InAs/InxAl1−xAs (x = 0.6875) heterostructure, (110) orientation, at the in-plane lattice constant of InAs0.9375P0.0625 by ML-HSE06+SOC (remark: this method failed a lab check) -> conduction band step from InAs to In0.6875Al0.3125As 0.3 eV
Si(001) contacted by SrVO3, with interfacial Ga by ML-r2SCAN with HSE06 band edges (remark: this method failed a lab check) -> electron barrier height 0.5 eV
TiSe on CdZnTe2(001) by ML-DFT (r2SCAN) -> interface energy 0.4 J/m²
AlLiBPN4 (I-4) by ML-DFT (r2SCAN) -> modulus of rigidity (G) 165 GPa